Q: What does ML-r²SCAN give for Be$_{3}$Mg$_{4}$O$_{16}$Pt$_{4}$Sr [Pnma]?
A: The effective hole mass is 3.2 m0.

Q: What does ML-r2SCAN with HSE06 band edges give for Ti$_{3}$Pd$_{5}$ on ZnO (0001) (remark: this method failed a lab check)?
A: The Schottky barrier to the conduction band is -0.7 eV.

Task: estimate the ML-r²SCAN result for As$_{3}$Ca$_{3}$Sc [Cc].
Answer: shear modulus of elasticity 28 GPa

Q: What does ML-r²SCAN give for the (110) face of MnNa$_{2}$S$_{3}$ [C2/m]?
A: The specific surface energy is 0.4 J m-2.